However they are worded, all statements below give machine-learned estimates of the named method's results, not calculations or measurements. Some random noise has been added.

The pair binding energy that surrogate hybrid DFT (HSE06) assigns to the Co adatom and the Sc adatom side by side in 1L-MoS2 (remark: all defects neutral) is 2.9 eV.
Result for the In–Na complex (InLa–NaLa) in hexagonal lanthanum oxide (P-3m1, #164), surrogate hybrid DFT (HSE06) level, pairing energy (neutral pair from neutral constituents, positive means attraction): about 0.6 eV.
Surrogate hybrid DFT (HSE06) puts the pairing energy (neutral pair from neutral constituents, energy cost of separating the pair) for a Mn_{i}-Au_{i} pair in zinc-blende CdTe at 1.1 eV.
If surrogate hybrid DFT (HSE06) is used for the first-neighbour pair formed by O on the Se sublattice and an added Co atom on top of the layer in 1L-MoSe2, the resulting neutral binding energy (referenced to the two isolated neutral defects, positive if pairing is favoured) is 0.6 eV.
For the Y–Co complex (Y_Ga–Co_i) in zinc-blende GaSb, the complex binding energy for neutral defects (isolated defects minus complex) expected from surrogate hybrid DFT (HSE06) is 0.99 eV.
